formula  symmetry  theory  remark  result
melt-quenched amorphous 52.5Al2O3-36.1SiO2-11.5Y2O3 (mol%)  -  ML-DFT-r2SCAN  a learned potential made the glass  formation energy per atom -3.18 eV atom⁻¹
tetragonal AlGa2Zr2  P4/mbm, no. 127  ML-DFT-r2SCAN  -  plasma energy 2.81 eV